{"formula": "As₂La₄Se₃(0001) slab", "sg": "P-3m1, #164", "xc": "ML-r2SCAN+rVV10", "E_surf [J m⁻²]": 0.16}
{"formula": "Sb2Te3PIrW2", "sg": "P3m1", "case": "(11-20) surface", "xc": "ML-r²SCAN", "E_surf [J m⁻²]": 1.11}
{"formula": "La8Ir24ZnGa15", "sg": "Cmm2", "case": "(001) surface", "xc": "ML-r²SCAN", "E_surf [J m⁻²]": 1.79}
{"formula": "Mg3Cu4Si4", "sg": "Immm", "case": "(121) surface", "xc": "ML-r²SCAN", "E_surf [J m⁻²]": 1.04}
{"formula": "LaYGa2O6", "sg": "Fddd", "case": "(111) surface", "xc": "ML-r²SCAN", "E_surf [J m⁻²]": 1.17}
{"formula": "BaP₂Sn(1 0 1) slab", "sg": "I-42d, #122", "xc": "ML-r2SCAN+rVV10", "E_surf [J m⁻²]": 0.70}
{"formula": "IrP₃Si₃(0 0 1) slab", "sg": "P2₁, #4", "xc": "ML-r²SCAN", "E_surf [J m⁻²]": 1.39}
{"formula": "FeMg₃O₄(2 1 0) slab", "sg": "Pm-3m, #221", "xc": "ML-r2SCAN+rVV10", "E_surf [J m⁻²]": 1.75}